Machine-learning estimates, not calculations

bixbyite In2O3 (Ia-3), substitutional Y on the In site directly beside Zr occupying one In site
functional: estimated HSE06
binding energy (attraction positive) for Y_In(0) + Zr_In(+1) → Y_In–Zr_In(+1): 0.07 eV